Q: What does ML-r²SCAN give for amorphous B68Si14Zr14Al4 oxide (remark: a learned potential made the glass)?
A: The DC dielectric constant is 5.29.

Q: What does ML-r²SCAN give for a dilute Mn impurity in hexagonal Ti (P6₃/mmc, no. 194)?
A: The solution energy relative to the elemental solute is 0.12 eV.

Q: What does ML-r²SCAN give for a neutral Cu vacancy in NaCuS (Pnma) (Cu-rich)?
A: The energy of formation is 0.72 eV.

Task: estimate the ML-r²SCAN+U result for MgWO3F2 (P1) (remark: without LO-TO splitting).
Answer: top zone-centre optical mode 986 1/cm

Q: What does ML-r²SCAN+rVV10 give for the (13-1) surface of Sc5O2 (C2/c)?
A: The specific surface energy is 1.49 J m⁻².

Task: estimate the ML-r²SCAN result for the (102) surface of HfAg2 (I4/mmm).
Answer: specific surface energy 1.60 J m⁻²

Task: estimate the ML-r²SCAN with HSE06's shift result for amorphous Nb60Hf40 oxide (remark: a learned potential made the glass; this method failed a lab check).
Answer: predicted band gap energy by the Tauc method 4.27 eV

Task: estimate the ML-r²SCAN result for tetragonal Y₃Zr₁₀Ga₄Ge₂C₂ (I4/mcm, no. 140).
Answer: predicted band-gap energy 0.00 eV